# Predictions of a model fitted to DFT for real and hypothetical materials

compound; symmetry; case; method; remark; result
CuGaRh2; Pmm2; -; ML-DFT-r2SCAN; -; formation energy -0.34 eV per atom
MgInSiN3(11-21) slab; P6_1; -; ML-DFT-r2SCAN; -; ionisation energy 4.74 eV
In0.625Al0.1875Ga0.1875As/In0.625Ga0.375As interface, (001) orientation, at the in-plane lattice constant of GaAs; -; -; ML-HSE06 with spin–orbit coupling; this method failed a lab check; conduction-band edge of In0.625Ga0.375As above that of In0.625Al0.1875Ga0.1875As -0.21 eV
K4Nb2OsClO13; P2_1; -; ML-DFT-r2SCAN; -; ion-clamped dielectric constant (r²SCAN) 4.24
Cu2HgTiSe4; Pmn2_1; -; ML-HSEsol; -; estimated bandgap energy 1.32 eV
Lu0.8In0.2O0.73N0.51 glass; -; -; ML-r2SCAN+rVV10; a learned potential made the glass; mass density (ρ) 9.11 g cm⁻³
Sr3La(SiP2)2F5; Cm; -; ML-DFT-HSE06; -; ε∞ 5.40
langasite-type Sr3Ga3TaSi2O14(10-10) slab; -; -; ML-DFT-r2SCAN; -; surface energy 1.12 J/m^2
Cs4Cu2HgO4; C2/m; -; ML-r2SCAN+U; -; effective mass of electrons 1.28 m_0
amorphous Ge45Si9Te27Se19; -; -; an ML model of a learned potential; -; mass density (ρ) 4.76 g cm⁻³
CeO2(111) (fluorite type) with a Co(0001) overlayer; -; -; ML-r2SCAN+rVV10 with HSE06 band edges; -; Ec − EF at the interface 0.77 eV
Sr4ON2; Cmc2_1; -; ML-DFT-r2SCAN; -; ε∞ 5.73
Zr2TaRe3; P4/mmm; -; ML-DFT-r2SCAN; -; ωp 6.32 eV
Al2O3-SrO-SiO2 glass (molar ratio 63.9:26.2:9.8); -; -; ML-r2SCAN+rVV10; a learned potential made the glass; ΔEf -3.25 eV per atom
amorphous Hf0.7Sc0.3O1.59N0.18 on 4H-SiC; -; -; ML-r2SCAN with hybrid band edges; "a learned potential made the glass; this method failed a lab check"; conduction-band edge of Hf0.7Sc0.3O1.59N0.18 above that of 4H-SiC 0.54 eV
NbGa3 deposited on β-Ga2O3(010); -; -; ML-r2SCAN with HSE06 band edges; this method failed a lab check; Ec − EF at the interface 0.59 eV
Al2O3-SrO-SiO2 glass (molar ratio 58.7:31.7:9.5); -; -; ML-r2SCAN with HSE06's shift; "a learned potential made the glass; this method failed a lab check"; estimated Eg (Tauc) 5.52 eV
Gd12Ga2SiS9; I4/mmm; -; ML-DFT-PBEsol; -; electrical resistivity at 300 K 33.9 uOhm cm
RaSrCaTe3; P-3m1; 300 K; ML-r2SCAN+rVV10; -; phonon thermal conductivity of the isotopically pure crystal 3.17 W/(m K)
Y3Sc3CrBiTe2; P4/mmm; -; ML-r2SCAN+rVV10; -; bulk modulus K 67 GPa
Rb3VF6; C2/m; -; ML-r2SCAN+U and HSE06; -; static dielectric constant 6.6
Mn5Al; Cmmm; (131) surface; ML-RPBE; -; nitrogen adsorption energy calculated with the RPBE functional -1.10 eV
ZrSr2Ge2; P4/mbm; Zr and Sr on each other's sites, charge: 0; ML-DFT-r2SCAN; -; site-exchange energy for two neighboring atoms 1.52 eV
In0.5Ga0.5As/Hg0.5Cd0.5Se0.625Te0.375 interface, (110) orientation, at the in-plane lattice constant of GaSb; -; -; ML-HSE06 with spin–orbit coupling; this method failed a lab check; conduction-band edge of Hg0.5Cd0.5Se0.625Te0.375 above that of In0.5Ga0.5As 0.15 eV
β-AlIn0.5Ga0.5O3/β-Al1.5Ga0.5O3 interface, (001) orientation, at the in-plane lattice constant of β-Al1.25In0.5Ga0.25O3; -; -; an ML model of a dielectric-dependent hybrid with spin–orbit coupling; this method failed a lab check; conduction-band edge of β-Al1.5Ga0.5O3 above that of β-AlIn0.5Ga0.5O3 1.08 eV
Hf0.95Al0.05O1.83N0.1 glass; -; -; ML-r2SCAN+rVV10; a learned potential made the glass; modulus of elasticity in tension 155 GPa
BaY2TiO6(40-1) slab; C2/m; from the bulk band edges; ML-DFT-HSE06; -; ionisation energy 6.42 eV
Ba3Ti2O7; Fmm2; Nb at the Ti position; ML-DFT-HSE06; further charges may be stable; charge-state transition level (+/0) referenced to the VBM 3.54 eV
LaLuO3/KNbO3 interface, (001) orientation, at the in-plane lattice constant of KTa0.25Nb0.75O3; -; -; an ML model of a dielectric-dependent hybrid with spin–orbit coupling; this method failed a lab check; valence-band edge of LaLuO3 above that of KNbO3 0.32 eV
RhMgGe4; C2/c; -; ML-DFT-r2SCAN; -; formation energy -0.11 eV per atom
Al37Te37S26 glass; -; -; ML-r2SCAN with HSE06's shift; "a learned potential made the glass; this method failed a lab check"; estimated Eg (Tauc) 1.65 eV
K2Rb3Ga2Ge2IrO12; Pna21; -; ML-DFT-r2SCAN; -; rigidity modulus 22.7 GPa